Compound; Symmetry; Theory; Estimated band gap [eV]
Sc3CoO6; P-1; an ML model of an optimally tuned hybrid with spin-orbit coupling; 3.98
Pb2CuO2Br; R-3m; ML-HSE06; 2.47